Predictions of a model fitted to DFT for possibly hypothetical materials

ML-r2SCAN+rVV10 with HSE06 band edges run on Sn(110) contact to CuAlS2(101) (remark: this method failed a lab check) finished: electron barrier = 1.84 eV